Compound; Method; Remark; Density (d) [g/cm³]
non-crystalline (Nb2O5)0.227(Ga2O3)0.191(MgO)0.312(HfO2)0.27; ML-r2SCAN+rVV10; a learned potential made the glass; 5.54
non-crystalline Ga17Ge15Se10S58 (at.%); ML-r2SCAN+rVV10; a learned potential made the glass; 3.13
amorphous Zn57Ga26W17 oxide; ML-r2SCAN+rVV10; a learned potential made the glass; 5.78
non-crystalline (SnO2)0.49(MgO)0.31(WO3)0.2; ML-r2SCAN+rVV10; a learned potential made the glass; 5.96